Values estimated by a neural network for possibly hypothetical materials

Ag2MnTi2S6 (P2/c), Sm on Ag's site by an ML model of the study of a defect (r²SCAN, against HSE06's band edges) (remark: further charges may be stable) => defect formation energy E_f (E_F at midgap, most favorable chemical potentials) 1.21 eV
Co4Sc3LuO12 (P63cm), Lu_i defect, optimal growth conditions for forming the defect by ML-r²SCAN with HSE06 band edges (remark: further charges may be stable) => energy of defect formation with the Fermi level at the gap centre 5.74 eV
HfCa2O4 (Pbam), Sn_Hf defect by an ML model of the study of a defect (r²SCAN, against HSE06's band edges, with one trapped carrier's self-interaction removed) (remark: further charges may be stable) => defect formation energy E_f (E_F at midgap, most favorable chemical potentials) 0.19 eV
GaNdBaO4 (P212121), Va_O defect, optimal growth conditions for forming the defect by ML-r²SCAN with HSE06 band edges (remark: further charges may be stable) => energy of defect formation with the Fermi level at the gap centre 0.72 eV
BeLi3Te3As13 (C2), K_i defect by an ML model of the study of a defect (r²SCAN, against HSE06's band edges) (remark: further charges may be stable) => defect formation energy E_f (E_F at midgap, most favorable chemical potentials) 2.09 eV
V2TiO7 (Pa-3), Mn_Ti defect by an ML model of the study of a defect (r²SCAN, against HSE06's band edges) (remark: further charges may be stable) => defect formation energy E_f (E_F at midgap, most favorable chemical potentials) 0.19 eV
CoV3Si11 (P43), Ti_V defect, optimal growth conditions for forming the defect by ML-r²SCAN with HSE06 band edges (remark: further charges may be stable) => energy of defect formation with the Fermi level at the gap centre 0.33 eV
CaGa2O4 (Pna21), Al on Ga's site, in the growth that favours it most by ML-r²SCAN with HSE06 band edges (remark: further charges may be stable) => energy of defect formation with the Fermi level at the gap centre 0.16 eV
Ca2V7CrO21 (C2/c), Cr vacancy, in the growth that favours it most by ML-r²SCAN with HSE06 band edges (remark: further charges may be stable) => energy of defect formation with the Fermi level at the gap centre 4.60 eV
Ba(BrO3)2 (Fdd2), Ba vacancy, in the growth that favours it most by ML-r²SCAN with HSE06 band edges (remark: further charges may be stable) => energy of defect formation with the Fermi level at the gap centre 0.87 eV
CdP2 (cadmium diphosphide) (P43212), S_P defect, optimal growth conditions for forming the defect by ML-r²SCAN with HSE06 band edges (remark: further charges may be stable) => energy of defect formation with the Fermi level at the gap centre 1.44 eV
SnBeK2Te4 (I-42m), Te_K defect, optimal growth conditions for forming the defect by ML-r²SCAN with HSE06 band edges (remark: further charges may be stable) => energy of defect formation with the Fermi level at the gap centre 1.29 eV